Estimated by a model fitted to DFT

{"compound": "Pt2Ge3 (100)/SrNb4O6 (001) stack", "method": "estimated r²SCAN+rVV10", "work of separation [J/m²]": 1.46}
{"compound": "thorium monotelluride (110)/Pt3Si (11-1) stack", "method": "estimated r²SCAN+rVV10", "work of separation [J/m²]": 2.93}
{"compound": "TaNi3 (001)/holmium arsenide (100) stack", "method": "estimated r²SCAN+rVV10", "work of separation [J/m²]": 2.47}
{"compound": "R-3m Sb(01-15) on Immm Li2PdO2(001)", "method": "estimated r²SCAN+rVV10", "remark": "this method failed a lab check: work of separation", "work of separation [J/m²]": 0.3}